Estimated by a model fitted to DFT

At the estimated HSE06 level, a K interstitial defect complexed with a Cu substitutional on Zr (K$_\text{i}$–Cu$_\text{Zr}$) in HfZrO$_4$ [Pc] (ordered alloy phase) shows a pairing energy for Fermi level at the host's own trapped hole's level (isolated defects minus complex) of 0.52 eV.
According to surrogate HSE06, substitutional Ag complexed with substitutional Ag (Ag$_\text{Si}$–Ag$_\text{Si}$) in Si-I has a pairing energy for neutral pair from neutral constituents (isolated defects minus complex) of 1.71 eV.
At the ML-estimated HSE06 level, a K interstitial defect complexed with a N substitutional on O (K$_\text{i}$–N$_\text{O}$) in monoclinic ZrO$_2$ [P2$_1$/c] shows a pairing energy for E$_F$ at the CBM (isolated defects minus complex) of 0.19 eV.
According to surrogate HSE06, a Fe interstitial defect complexed with the O vacancy (Fe$_\text{i}$–V$_\text{O}$) in monoclinic HfO$_2$ [P2$_1$/c] has a pairing energy for V$_\text{O}^{2+}$ + Fe$_\text{i}^{1+}$ → (V$_\text{O}$-Fe$_\text{i}$)$^{3+}$ (isolated defects minus complex) of 0.12 eV.
At the ML-estimated HSE06 level, an Y substitutional on Ga complexed with a C substitutional on Ga (Y$_\text{Ga}$–C$_\text{Ga}$) in wurtzite GaN shows a pairing energy for C$_\text{Ga}^{1+}$ + Y$_\text{Ga}^{0}$ → (C$_\text{Ga}$-Y$_\text{Ga}$)$^{1+}$ (isolated defects minus complex) of 0.6 eV.
At the ML-HSE06 level, a S antisite on the Zn site complexed with a Br substitutional on S (S$_\text{Zn}$–Br$_\text{S}$) in zinc-blende ZnS shows a pairing energy for E$_F$ at the CBM (isolated defects minus complex) of 1.29 eV.
At the ML-predicted HSE06 level, a Hf substitutional on Al complexed with a Fe substitutional on Al (Hf$_\text{Al}$–Fe$_\text{Al}$) in wurtzite AlN [P6$_3$mc] shows a pairing energy for Fe$_\text{Al}^{1-}$ + Hf$_\text{Al}^{0}$ → (Fe$_\text{Al}$-Hf$_\text{Al}$)$^{1-}$ (isolated defects minus complex) of 0.7 eV.
At the ML-estimated HSE06 level, a P substitutional on Al complexed with a Ge substitutional on Al (P$_\text{Al}$–Ge$_\text{Al}$) in theta-Al$_2$O$_3$ shows a pairing energy for neutral pair from neutral constituents (isolated defects minus complex) of 0.56 eV.
At the surrogate HSE06 level, F on As's site next to P on B's site in cubic BAs [F-43m] shows a pairing energy for F$_\text{As}^{0}$ + P$_\text{B}^{0}$ → (F$_\text{As}$-P$_\text{B}$)$^{0}$ (isolated defects minus complex) of 3.12 eV.
At the ML-HSE06 level, a Na substitutional on Ga complexed with a Mo substitutional on Ga (Na$_\text{Ga}$–Mo$_\text{Ga}$) in beta-Ga$_2$O$_3$ shows a pairing energy for Mo$_\text{Ga}^{3+}$ + Na$_\text{Ga}^{1-}$ → (Mo$_\text{Ga}$-Na$_\text{Ga}$)$^{2+}$ (isolated defects minus complex) of 1.6 eV.
At the ML-HSE06 level, a C interstitial defect complexed with a Be interstitial defect (C$_\text{i}$–Be$_\text{i}$) in B4 ZnO shows a pairing energy for neutral pair from neutral constituents (isolated defects minus complex) of 0.8 eV.
At the ML-estimated HSE06 level, a Ti substitutional on Si complexed with a Cu substitutional on C (Ti$_\text{Si}$–Cu$_\text{C}$) in 4H-SiC shows a pairing energy for Cu$_\text{C}^{2+}$ + Ti$_\text{Si}^{0}$ → (Cu$_\text{C}$-Ti$_\text{Si}$)$^{2+}$ (isolated defects minus complex) of 0.86 eV.